Surrogate-model predictions

Crystal; Symmetry; System; Theory; Remark; Result
silicon(IV) oxide; P3221; Pt(i) diffusion, α-quartz, 1+ charge state; estimated r²SCAN; -; migration barrier 0.56 eV
indium gallium zinc oxide; P2/m; Bi(i) diffusion, ordered crystalline, 1+ charge state; ML-predicted r²SCAN; -; migration barrier 1 eV
α-aluminum(III) oxide; -; phosphorus–tellurium defect pair (P(O)–Te(O)); ML-predicted HSE; -; binding energy (positive if they attract) (P_O(-1) + Te_O(0) → P_O–Te_O(-1)) 0.6 eV
monoclinic HfO2; P21/c; Cu on Hf's site next to W on Hf's site; ML-estimated HSE; -; binding energy (positive if they attract) (Cu_Hf(-1) + W_Hf(+2) → Cu_Hf–W_Hf(+1)) 0.86 eV
wurtzite aluminium nitride; P63mc; aluminum–cobalt defect pair (Al(i)–Co(i)); ML-predicted HSE; shallow levels aren't counted; transition level above valence band (-1/-2) 5.58 eV
HfSiO4; I41/amd; I on O's site next to P on Si's site; surrogate HSE; shallow levels aren't counted; transition level above valence band (+3/+2) 0.2 eV
zincblende Si0.5Ge0.5; -; barium–vacancy defect pair (Ba(Ge)–V(Si)), ordered alloy phase; ML-HSE; -; binding energy (positive if they attract) (Ba_Ge(+1) + v_Si(0) → Ba_Ge–v_Si(+1)) 3.13 eV
metallic silver; Fm-3m; diffusion of silver-site niobium via silver vacancies, fcc; ML-estimated r²SCAN; -; migration barrier 0.64 eV